Approximate values: calculated results with some random noise added.

If you need the migration barrier (along [0 1 0]) for interstitial aluminum diffusion in orthorhombic yttrium trifluoride (q=+3), approximate DFT (r2SCAN) gives about 2.3 eV.
Estimated migration barrier (along [0 0 1]) for interstitial chromium diffusion in corundum aluminum oxide (q=+3, unpaired electrons: 3) (remark: 1 of the search's elastic bands or relaxations gave no result, which could hide a lower path) (approximate DFT (r2SCAN)): 3.2 eV.
The short answer is that the approximate hybrid DFT (HSE06) migration barrier (along [0 0 1]) for hafnium-vacancy-assisted migration of hafnium-site tantalum in monoclinic hafnia (q=-3) is about 3.6 eV.
The entry for interstitial arsenic diffusion in rutile germania (q=+5) records the approximate hybrid DFT (HSE06) migration barrier (along [1 0 0]) as about 1.72 eV.
We consider cobalt-vacancy-assisted migration of cobalt-site titanium in fluorite-type cobalt disilicide, for which the approximate DFT (r2SCAN) migration barrier (in all three dimensions) is 2.67 eV.
With approximate DFT (r2SCAN), the migration barrier (within the (0 0 1) plane) for interstitial phosphorus diffusion in ordered zinc-blende In₀.₅Ga₀.₅As (q=+1) is 1.27 eV.
Based on approximate hybrid DFT (HSE06), the migration barrier (in all three dimensions) for interstitial molybdenum diffusion in zinc-blende gallium(III) arsenide (q=0) (remark: If the spin changes on the way, to 4 unpaired electrons, the barrier in r2SCAN could be as low as 1.26 eV; If the spin changes on the way, to 4 unpaired electrons, the barrier in HSE06 could be as low as 1.27 eV; If the spin changes on the way, to 2 unpaired electrons, the barrier in r2SCAN in the smaller cell could be as low as 1.69 eV) is estimated at about 2.20 eV.
In the approximate hybrid DFT (HSE06) description of interstitial zinc diffusion in diamond-cubic carbon (q=0) (remark: At the lowest form the closed shell isn't the lowest electronic state; In r2SCAN, at the lowest form, the triplet lies only -0.04 eV from the closed shell before it relaxes, and no path was calculated in it), the migration barrier (along [1 0 -1]) is 1.90 eV.
